Approximate values from a learned model for known or invented materials.

Within ML-r2SCAN meta-GGA, orthorhombic Cs1 Li1 O3 Th1 in Cmcm, orthorhombic is found to have an estimated lowest direct bandgap including spin-orbit interaction of 4.24 eV. C7H8CuITh2O in P-1 was studied in ML-r2SCAN+rVV10, where its estimated lowest direct bandgap including spin-orbit interaction equals 2.21 eV. hexagonal aluminum monotelluride in P63/mmc, hexagonal was studied in ML-GW (G0W0 from r2SCAN), where its estimated lowest direct bandgap including spin-orbit interaction equals 2.82 eV. Within ML-HSE06 hybrid DFT, triclinic Dy1 O5 P1 Pb1 in P-1, triclinic (remark: 4f levels left out) is found to have an estimated lowest direct bandgap including spin-orbit interaction of 4.96 eV.